Estimates, from a fitted model

# ML-estimated shear modulus [gigapascals]; ML-estimated linear thermal expansivity [10⁻⁶/K]; ML-estimated thermal conductivity λ [W/(m K)]; ML-estimated mean atomic volume [Å³]; ML-estimated enthalpy of formation from the elements [eV/atom]
Zr2.3Rh2Sn0.7: 54 9 5.5 18.38 -0.87
Zr0.81Cd0.19O2: 75 7.9 2.61 12.00 -3.43
Ti3GaCN: 129 8 18.7 12.12 -1.19
Ag2As2IF15: 7.6 26 0.57 15.29 -1.79
HoCr2AgH4O10: 19.6 15 1.33 11.51 -1.64
AlFeAg3F9: 23.5 14 1.14 13.00 -2.36
Ce0.2Yb0.8: 11.1 23 1.33 40.2 -0.05
HoNiAl: 39.7 13 16.0 18.00 -0.60
Hf6AlSiC4: 130 7.8 21.0 14.58 -0.95
(NH4)2BiBr6: 6.4 30 0.78 18.03 -0.53
TiPbO4: 69 5.6 5.4 11.99 -2.09
Ge0.55Si0.45: 59 4.2 72 21.3 -0.04
Mn0.98Mg0.01Ca0.004Sr0.006CO3: 47.6 13 3.89 10.37 -1.87
Dy0.52Er1.48Ni1.78In: 38.6 14 18.3 20.2 -0.55
ZnVPd2Sb2: 34.3 12 3.02 19.14 -0.39
AlPdFe2: 58 13 32.8 13.21 -0.34
Si2As2O: 23.8 8 7.1 20.2 -0.84
Nd2SrGa2O7: 82 10 2.95 12.60 -3.09
Tb3RhO6: 71 9 2.61 13.20 -3.17
Ba3Be2Pt2O9: 43.3 11 2.81 13.83 -2.28
Na2Sn2Se5: 10.7 20 0.83 27.8 -0.71
Cr2InGe [P63/mmc, No. 194]: 42.4 17 5.1 15.95 -0.03
CaSb2O4: 19.2 13 2.36 17.13 -2.05
Er0.7Dy0.3Fe5Ge7: 76 13 2.76 14.74 -0.28